Approximate values: calculated results with some random noise added.

This section concerns I41/a BaMoO4(001) on I4/mmm Sr2ZnN2(001), whose valence band offset ΔE_v (positive if lower in Sr2ZnN2) in approximate r2SCAN+rVV10 with HSE06 band edges is about -4.20 eV.
The valence band offset ΔE_v (positive if lower in AlWO4) obtained with approximate r2SCAN+rVV10 with HSE06 band edges for Fm-3m lead sulfide (110) on top of C2/m AlWO4(20-1) is 1.7 eV.
Estimated valence band offset ΔE_v (positive if lower in GaP) for F-43m zinc sulfide (110) on top of F-43m gallium phosphide (110) (approximate r2SCAN+rVV10 with HSE06 band edges): -0.91 eV.
We report the approximate r2SCAN+rVV10 with HSE06 band edges valence band offset ΔE_v (positive if lower in AgInSe2) for Pmc2_1 ScAlN2(110) [wurtzite (10-10)] on top of I-42d silver indium selenide (110) as -0.8 eV.
Result for P-4m2 AlInAs2(100) [zincblende (110)] on top of P2_1/m zirconium trisulfide (001), approximate r2SCAN+rVV10 with HSE06 band edges level, valence band offset ΔE_v (positive if lower in ZrS3): about 1.17 eV.
Q: What is the approximate r2SCAN+rVV10 with HSE06 band edges valence band offset ΔE_v (positive if lower in AgAlS2) for R-3 CaSnF6(01-12) on top of I-42d silver aluminum sulfide (110)? A: -4.78 eV.
System: Pbam Bi2Al4O9(010) on P-4m2 InGaSb2(100) [zincblende (110)]; functional: approximate r2SCAN+rVV10 with HSE06 band edges; valence band offset ΔE_v (positive if lower in InGaSb2): -2.17 eV.
The table lists the approximate r2SCAN+rVV10 with HSE06 band edges valence band offset ΔE_v (positive if lower in CaP) for R-3m antimony telluride (0001) on top of P-62m calcium monophosphide (10-10) as about 0.64 eV.
The approximate r2SCAN+rVV10 with HSE06 band edges functional places the valence band offset ΔE_v (positive if lower in Ca3WO6) for Cc dicopper tin trisulfide (010) on top of P2_1/c tricalcium tungstate (010) at about 3.2 eV.
